compound, method, remark, formation energy E_f [eV per atom]
amorphous Si0.34Ta0.33Y0.33O2, ML-DFT (r2SCAN), a learned potential made the glass, -3.22
amorphous Si79Ti21 oxide, ML-DFT (r2SCAN), a learned potential made the glass, -2.94
amorphous Al53As47 oxide, ML-DFT (r2SCAN), a learned potential made the glass, -2.56
amorphous Si70Sr25Ti5 oxide, ML-DFT (r2SCAN), a learned potential made the glass, -3.04
amorphous Ga0.05Sb0.29Te0.66, ML-r²SCAN+D3, a learned potential made the glass, -0.03
"amorphous silicon tantalum titanium oxynitride (Ta/(Si+Ta+Ti) = 0.1, Ti/(Si+Ta+Ti) = 0.06, N/(N+O) = 0.39)", ML-DFT (r2SCAN), a learned potential made the glass, -2.10
amorphous Mg0.61Si0.28Ti0.11O1.39, ML-DFT (r2SCAN), a learned potential made the glass, -2.96
amorphous Ga0.25Ge0.36Te0.39, ML-r²SCAN+D3, a learned potential made the glass, -0.11